a film of Fe (110) on BaF₂ (110) was studied in ML-r2SCAN+rVV10 with HSE06 band edges, where its n-type SBH equals 2.97 eV.
Within ML-r2SCAN+rVV10 with HSE06 band edges, a film of Bi (0001) on NaCl (001) is found to have an n-type SBH of 3.16 eV.
a film of Ag (111) on Sr₂TiO₄ (001) was studied in ML-r2SCAN+rVV10 with HSE06 band edges, where its n-type SBH equals 1.42 eV.
Ni(001) on YAlO3(100) (orthorhombic perovskite structure) was studied in ML-r2SCAN+rVV10 with HSE06 band edges, where its n-type SBH equals 3.29 eV.
Within ML-r2SCAN+rVV10 with HSE06 band edges, Tl(0001) on WO3(001) (monoclinic tungsten trioxide structure) is found to have an n-type SBH of 0.28 eV.
a film of TiN (001) on YTaO₄ (1̄11) was studied in ML-r2SCAN+rVV10 with HSE06 band edges, where its n-type SBH equals 1.08 eV.
a film of Pb (001) on MgTiO₃ (0001) was studied in ML-r2SCAN+rVV10 with HSE06 band edges, where its n-type SBH equals 1.99 eV.
a film of Cu (001) on LiF (110) was studied in ML-r2SCAN+rVV10 with HSE06 band edges, where its n-type SBH equals 5.94 eV.
Ti(0001) on CaTiO3(001) (orthorhombic perovskite structure) was studied in ML-r2SCAN+rVV10 with HSE06 band edges, where its n-type SBH equals -0.03 eV.
a film of Ga (010) on SrO (001) was studied in ML-r2SCAN+rVV10 with HSE06 band edges, where its n-type SBH equals 2.30 eV.
Within ML-r2SCAN+rVV10 with HSE06 band edges, a film of Cr (110) on Sr-ended SrZrO₃ (101) is found to have an n-type SBH of 1.24 eV.
a film of Al (001) on Li₃PO₄ (110) was studied in ML-r2SCAN+rVV10 with HSE06 band edges, where its n-type SBH equals 4.06 eV.
Within ML-r2SCAN+rVV10 with HSE06 band edges, Pd(111) on KCl(110) (rock salt structure) is found to have an n-type SBH of 3.06 eV.
a film of Ni (111) on zinc blende-structured SiC (110) was studied in ML-r2SCAN+rVV10 with HSE06 band edges, where its n-type SBH equals 0.69 eV.
a film of Pd (001) on BeO (112̄0) was studied in ML-r2SCAN+rVV10 with HSE06 band edges, where its n-type SBH equals 5.65 eV.
Within ML-r2SCAN+rVV10 with HSE06 band edges, a film of Tl (0001) on zinc blende-structured BN (110) is found to have an n-type SBH of 1.74 eV.
Within ML-r2SCAN+rVV10 with HSE06 band edges, a film of NiAl (110) on SnO (001) is found to have an n-type SBH of -0.28 eV.
a film of Al₃Sc (111) on SrF₂ (110) was studied in ML-r2SCAN+rVV10 with HSE06 band edges, where its n-type SBH equals 2.89 eV.
Within ML-r2SCAN+rVV10 with HSE06 band edges, a film of Ag (111) on CaCO₃ (101̄4) is found to have an n-type SBH of 3.71 eV.
a film of TiN (001) on YAlO₃ (100) was studied in ML-r2SCAN+rVV10 with HSE06 band edges, where its n-type SBH equals 2.50 eV.
Within ML-r2SCAN+rVV10 with HSE06 band edges, a film of Pt₃Sn (111) on Sc₂O₃ (110) is found to have an n-type SBH of 2.86 eV.
Cr(110) on CaF2(111) (fluorite structure) was studied in ML-r2SCAN+rVV10 with HSE06 band edges, where its n-type SBH equals 3.03 eV.
a film of Rh (111) on ZnWO₄ (010) was studied in ML-r2SCAN+rVV10 with HSE06 band edges, where its n-type SBH equals 0.81 eV.
Within ML-r2SCAN+rVV10 with HSE06 band edges, a film of CuAu (101) on MgSiN₂ (010) is found to have an n-type SBH of 3.20 eV.